Machine-learned estimates follow: all values approximate what the named method would give, and none is a calculation or measurement. Some random noise has been added.

The ML-predicted r2SCAN+rVV10 data give the interfacial work of separation (both surfaces relaxed, impurity retained by the one that binds it more strongly) for the Tl(0001)-on-rock salt-type ZrC(001) interface carrying 1.4e15 atoms/cm² of B (remark: this method has passed no lab check, and failed one on pairs that react) as 1.2 J/m2.
[ML-predicted r2SCAN] The work of separation (relaxed, with the impurity staying on whichever surface gives the lower energy) for Ir(001)/TiO2-ended BaTiO3(001) (cubic perovskite structure) with 7.9 atoms/nm² of H between film and substrate (remark: not checked against measurements) is about 0.3 J/m2.
The ML-predicted r2SCAN+rVV10 work of separation for the Mg(0001)/rock salt-type NbC(001) boundary decorated with 12.7 atoms of O per square nanometre (remark: this method has passed no lab check, and failed one on pairs that react) is 0.88 J/m².
The ML-predicted r2SCAN+rVV10 number for the relaxed separation work (lower of the values for leaving the impurity on the film or on the substrate) of Rh(111) on HfO2(001) (tetragonal zirconia structure) with a sheet density of 1.0e15 H atoms per cm² between them (remark: this method failed a lab check: a work of adhesion's change between two substrates) is about 0.4 J/m2.
The ML-predicted r2SCAN prediction for the work of separation of the Pd(111)/sinoite-type Si2N2O(110) boundary decorated with 3.0e14 B atoms per square centimetre (remark: not checked against measurements) is 2.0 J/m2.
Within the ML-predicted r2SCAN approximation, the work of adhesion (energy per area to part the interface into relaxed surfaces, leaving the impurity where the energy is lower) for K(110) on Si-ended La2SiO5(010) (X1 oxyorthosilicate structure) with 9.7e14 atoms/cm² of Cl between them (remark: not checked against measurements) takes the value 0.5 J/m2.
For the Ru(0001)/BaO-ended BaZrO3(001) (cubic perovskite structure) junction incorporating H at an areal density of 13.3 nm^-2 (remark: this method failed a lab check: a work of adhesion's change between two substrates), the relaxed adhesion energy (work per area to split the interface, minimized over which surface keeps the impurity) at the ML-predicted r2SCAN+rVV10 level of theory is 1.1 J/m2.
ML-predicted r2SCAN work of separation (relaxed, with the impurity staying on whichever surface gives the lower energy) for an overlayer of Al(111) on Ti-ended TiB2(0001) (aluminium diboride structure) with 14.4 H atoms per square nanometre at the buried interface (remark: not checked against measurements): 1.1 J/m2.
